FeZn2H6 (R3, no. 146) by ML-r2SCAN+U → compressional wave velocity 4.68 km/s
Pt2FeWLa (I-4m2, no. 119) by ML-r2SCAN → compressional wave velocity 4.03 km/s
SnGa2Mg5 (Immm, no. 71) by ML-r2SCAN → compressional wave velocity 4.61 km/s
Zn2Cu (Imm2, no. 44) by ML-r2SCAN → compressional wave velocity 4.67 km/s
La8BiPb2Se7S4 (R-3m) by ML-r2SCAN+rVV10 → compressional wave velocity 3.83 km/s
Pd9Ir21Sn6Zr14 (Cmmm, no. 65) by ML-r2SCAN → compressional wave velocity 4.95 km/s
Rh3Ir3Cu4Zr6Mg8 (P-3m1, no. 164) by ML-r2SCAN → compressional wave velocity 4.85 km/s
ordered MnZrNiGa0.5Al0.5 (P-4m2, no. 115) by ML-r2SCAN → compressional wave velocity 5.25 km/s